Estimates, from a fitted model

For each compound: ML-estimated band gap [eV]; ML-estimated total thermal conductivity [W/(cm K)]; ML-estimated energy of formation [eV/atom]; ML-estimated Debye characteristic temperature [K]; ML-estimated volume per atom [Å³]
GaLiRb₂As₂ | 1.19 0.0128 -0.66 228 27
K0.2Rb1.8BaNb2Se11 | 1.55 0.0057 -0.98 164 30
Ca1.9Ba0.1Sb2O7 | 4.53 0.0281 -2.44 559 12.6
CsSiAl₃O₇ | 7.15 0.0254 -3.25 504 14.1
SnAgIn₂NaS₆ | 2.03 0.0096 -0.71 215 23
LaBi₃Se₆ | 0.46 0.0063 -0.75 185 29
Rb2SnAs1.9Sb0.1S6 | 1.92 0.0079 -0.70 195 27
VMg2Sb3 | 0.41 0.0288 -0.30 229 25